Machine-learning estimates, not calculations

According to ML-estimated r2SCAN+rVV10, Cu3Au(111) on TiAl-ended Ti3AlN(001) (antiperovskite structure) (remark: this method has passed no lab check, and failed one on pairs that react) has a work of separation of 3.01 J/m². According to ML-estimated r2SCAN+rVV10, F-43m CdSe(111)A on F-43m AlSb(111)B has a work of separation of 1.44 J/m².